VCa3O4 (P2/c), 300 K; ML-r²SCAN+U; phonon frequency below which 50% of the heat is carried 95 cm-1
PdCs2I2F4 (I4/mmm), 300 K; ML-r²SCAN+rVV10; phonon frequency below which 50% of the heat is carried 32.6 cm-1
NiSe (P42/m), 300 K; ML-DFT (r2SCAN); phonon frequency below which 50% of the heat is carried 45.4 cm-1
HgCdS2 (P-4m2), at 300 K; ML-r²SCAN+rVV10; phonon frequency below which 50% of the heat is carried 55.4 cm-1
Be3Mg3Si2Te6S4 (P21/c), 300 K; ML-r²SCAN+rVV10; phonon frequency below which 50% of the heat is carried 34.2 cm-1
Ba2SiTe2S2 (P21/m), 300 K; ML-r²SCAN+rVV10; phonon frequency below which 50% of the heat is carried 31.1 cm-1
HgIn4P4S (I-4), at 300 K; ML-r²SCAN+rVV10; phonon frequency below which 50% of the heat is carried 41.0 cm-1
CuSn4P6O24 (P-1), 300 K; ML-DFT (r2SCAN); phonon frequency below which 50% of the heat is carried 50.8 cm-1
BaSr3B8S16 (P222), at 300 K; ML-DFT (r2SCAN); phonon frequency below which 50% of the heat is carried 34.0 cm-1
Ca5Ba3Te8 (R-3m), 300 K; ML-r²SCAN+rVV10; phonon frequency below which 50% of the heat is carried 41.4 cm-1
Mg2OS (Pmmn), 300 K; ML-DFT (r2SCAN); phonon frequency below which 50% of the heat is carried 130 cm-1
Mo12Fe7CoO48 (Pnma), 300 K; ML-r²SCAN+U; phonon frequency below which 50% of the heat is carried 43.0 cm-1